# Estimates from a network trained on simulations

With ML-r²SCAN, we obtain for Li2GaBS4 [I-4] a Tr(κL)/3 of the isotopically pure material at room temperature (BTE, r2SCAN functional) of 12.5 W/(m·K).